Estimated by a model fitted to DFT

With ML-r2SCAN+rVV10, we obtain for LaBO$_{3}$(101) deposited on Sr$_{3}$BiN(100) a work of separation of 1.18 J/m².
Calculations on TaB(111) deposited on SnO$_{2}$(110) with ML-r2SCAN+rVV10 (remark: this method failed a lab check: work of separation) yield a work of separation of 2.35 J/m².
Calculations on P4/mmm MnGa(001) on Pmmn TaNi3(010) with ML-r2SCAN+rVV10 yield a work of separation of 4.5 J/m².
With ML-r2SCAN+rVV10, we obtain for Ti$_{2}$AlN(0001) deposited on YAlO$_{3}$(001) (remark: this method failed a lab check: work of separation) a work of separation of 2.35 J/m².
Calculations on Nb$_{2}$Se$_{3}$(10$\bar{1}$) deposited on SiO$_{2}$(001) (P4$_{1}$2$_{1}$2) with ML-r2SCAN+rVV10 (remark: this method failed a lab check: work of separation) yield a work of separation of 1.3 J/m².
Calculations on TmIn$_{3}$(110) deposited on Mo$_{3}$B$_{2}$(100) with ML-r2SCAN+rVV10 yield a work of separation of 3.17 J/m².
Calculations on P63/mcm Y5Ge3(0001) on F-43m GaSb(111)A with ML-r2SCAN+rVV10 (remark: this method failed a lab check: work of separation) yield a work of separation of 2.17 J/m².
Calculations on CoPt(001) deposited on MgAu(100) with ML-r2SCAN+rVV10 yield a work of separation of 3.09 J/m².
With ML-r2SCAN+rVV10, we obtain for NaI(100) deposited on MgCl$_{2}$(0001) a work of separation of 0.17 J/m².
Calculations on orthorhombic perovskite-structured CaTiO$_{3}$(001) covered by Nb(110) with ML-r2SCAN+rVV10 (remark: this method failed a lab check: a work of adhesion's change between two substrates) yield a work of separation of 2.06 J/m².
Calculations on I4/mcm Pt3Ge(101) on Fdd2 PtF4(010) with ML-r2SCAN+rVV10 (remark: this method failed a lab check: work of separation) yield a work of separation of 1.5 J/m².
Calculations on Pb(100) deposited on c-BN(100) with ML-r2SCAN+rVV10 (remark: this method failed a lab check: work of separation) yield a work of separation of 0.92 J/m².
Calculations on SrRuO$_{3}$(010) deposited on WN(10$\bar{1}$2) with ML-r2SCAN+rVV10 yield a work of separation of 5.39 J/m².
Calculations on LaCuO$_{3}$(11$\bar{2}$0) deposited on Ga$_{2}$Se$_{3}$(010) with ML-r2SCAN+rVV10 (remark: this method failed a lab check: work of separation) yield a work of separation of 1.15 J/m².
Calculations on LaZn(100) deposited on SiTe$_{2}$(01$\bar{1}$1) with ML-r2SCAN+rVV10 yield a work of separation of 2.46 J/m².
With ML-r2SCAN+rVV10, we obtain for LaRh(111) deposited on NbPd$_{3}$(112) a work of separation of 2.92 J/m².
With ML-r2SCAN+rVV10, we obtain for CaTe(100) deposited on CdCl$_{2}$(0001) a work of separation of 0.21 J/m².
With ML-r2SCAN+rVV10, we obtain for Al-terminated aluminium diboride-structured AlB$_{2}$(0001) covered by Mo(110) (remark: this method has passed no lab check, and failed one on pairs that react) a work of separation of 4.68 J/m².
With ML-r2SCAN+rVV10, we obtain for RbO(001) deposited on monoclinic ZrO$_{2}$(111) a work of separation of 0.33 J/m².
With ML-r2SCAN+rVV10, we obtain for TiIr$_{3}$(110) deposited on IrO$_{2}$(100) a work of separation of 3.7 J/m².
With ML-r2SCAN+rVV10, we obtain for Rh(111) deposited on Po(100) a work of separation of 2.27 J/m².
With ML-r2SCAN+rVV10, we obtain for Pd$_{3}$Sn(111) deposited on WN(10$\bar{1}$0) a work of separation of 1.47 J/m².
Calculations on TaB(010) deposited on Ca$_{2}$SnO$_{4}$(010) with ML-r2SCAN+rVV10 (remark: this method failed a lab check: work of separation) yield a work of separation of 3.71 J/m².
Calculations on NiAl(110) deposited on NbPd$_{3}$(001) with ML-r2SCAN+rVV10 yield a work of separation of 4.02 J/m².